At the ML-HSE06 on a learned potential's paths level, Mg diffusion via vacancies in triclinic ordered Mg$_{0.5}$Hg$_{0.5}$Se [P-1, #2] (ion charge: 1, path: the easiest) shows a migration barrier of 0.7 eV.
At the ML-r2SCAN+rVV10 on a learned potential's paths level, interstitial Te diffusion in monoclinic BiSbTe$_3$ [P2/m, #10] (path: the easiest) shows a migration barrier of 0.3 eV.
At the ML-r2SCAN on a learned potential's paths level, Pd diffusion via vacancies in tetragonal Zr$_3$Pd$_{12}$Zn [P4/mmm, #123] (path: the easiest) shows a migration barrier of 1.1 eV.
At the ML-r2SCAN+U on a learned potential's paths level, Mo migration by the vacancy mechanism in ZrMoO4 [I41/amd] (charge: 2, path: the easiest) shows a migration barrier of 3.0 eV.
At the ML-HSE06 on a learned potential's paths level, Se migration by the vacancy mechanism in AuGeSe3 [P-1] (path: the easiest) shows a migration barrier of 0.9 eV.
At the ML-r2SCAN on a learned potential's paths level, Sr diffusion via vacancies in trigonal Sr$_5$Ta$_4$O$_{15}$ [P-3m1, #164] (ion charge: 2, path: the easiest) shows a migration barrier of 0.8 eV.
According to ML-r2SCAN+rVV10 on a learned potential's paths, interstitial Si diffusion in triclinic Si$_3$As$_2$S$_3$ [P-1, #2] (ion charge: 2, path: the easiest) has a migration barrier of 0.8 eV.
At the ML-r2SCAN on a learned potential's paths level, Rh diffusion via vacancies in tetragonal HfRh$_4$In$_3$ [P4/mmm, #123] (path: the easiest) shows a migration barrier of 2.0 eV.
According to ML-r2SCAN on a learned potential's paths, La diffusion via vacancies in orthorhombic LaGaO$_3$ (lanthanum gallium oxide) [Pnma, #62] (ion charge: 3, path: the easiest) has a migration barrier of 3.6 eV.
According to ML-r2SCAN+rVV10 on a learned potential's paths, interstitial Na diffusion in tetragonal KNaTe [P4/nmm, #129] (ion charge: 1, path: the easiest) has a migration barrier of 0.3 eV.
According to ML-r2SCAN on a learned potential's paths, Be migration by the vacancy mechanism in Mg2Ir2Be [P4/mbm] (path: the easiest) has a migration barrier of 1.7 eV.
According to ML-r2SCAN+rVV10 on a learned potential's paths, interstitial Cu diffusion in orthorhombic BaScCuTe$_3$ [Cmcm, #63] (ion charge: 1, path: the easiest) has a migration barrier of 0.7 eV.
At the ML-r2SCAN on a learned potential's paths level, Zn diffusion via vacancies in cation-ordered wurtzite Zn$_3$WN$_4$ (ion charge: 2, path: the easiest) shows a migration barrier of 1.2 eV.
According to ML-r2SCAN on a learned potential's paths, Al diffusion via vacancies in hexagonal ReAl$_5$ [P6$_3$22, #182] (path: the easiest) has a migration barrier of 0.5 eV.
At the ML-r2SCAN on a learned potential's paths level, Si migration by the vacancy mechanism in CdAl2SiAs4 [I-4] (charge: 2, path: the easiest) shows a migration barrier of 1.7 eV.
At the ML-HSE06 on a learned potential's paths level, N diffusion via vacancies in hexagonal Ga$_3$O$_3$N [P-6, #174] (ion charge: 2, path: the easiest) shows a migration barrier of 2.3 eV.
At the ML-HSE06 on a learned potential's paths level, Cu diffusion via vacancies in orthorhombic Cu$_2$VO$_5$ [Pnma, #62] (ion charge: 2, path: the easiest) shows a migration barrier of 1.0 eV.
According to ML-HSE06 on a learned potential's paths, Li diffusion via vacancies in rhombohedral Li$_4$CePu$_3$S$_8$ [R-3m, #166] (ion charge: 2, path: the easiest) has a migration barrier of 0.7 eV.
According to ML-HSE06 on a learned potential's paths, Ba diffusion via vacancies in monoclinic Ba$_2$Ge$_2$Bi$_4$O$_{13}$ [P2$_1$, #4] (ion charge: 2, path: the easiest) has a migration barrier of 1.8 eV.
At the ML-HSE06 on a learned potential's paths level, Ga diffusion via vacancies in rhombohedral CaGa$_2$P$_2$ [R-3m, #166] (ion charge: 2, path: the easiest) shows a migration barrier of 1.4 eV.
At the ML-r2SCAN+U on a learned potential's paths level, O diffusion via vacancies in rhombohedral Ga$_2$O$_3$ (gallia) [R-3c, #167] (ion charge: -2, path: the easiest) shows a migration barrier of 1.5 eV.
At the ML-r2SCAN+rVV10 on a learned potential's paths level, S diffusion via vacancies in rhombohedral Bi$_2$S$_3$ (bismuth trisulfide) [R-3m, #166] (ion charge: -2, path: the easiest) shows a migration barrier of 1.0 eV.
According to ML-r2SCAN on a learned potential's paths, W migration by the vacancy mechanism in Si6Mo10W25Au2 [I212121] (path: the easiest) has a migration barrier of 2.4 eV.
At the ML-r2SCAN on a learned potential's paths level, Sc migration by the vacancy mechanism in Ba2Sc3Ta2O12 [Cm] (charge: 3, path: the easiest) shows a migration barrier of 2.1 eV.